Surrogate-model predictions

crystal & case & method & diffusion barrier [eV] \\
\hline
SiC & I substituting C and migrating via a C vacancy in charge state +1, 3C & estimated r2SCAN & 5.72 \\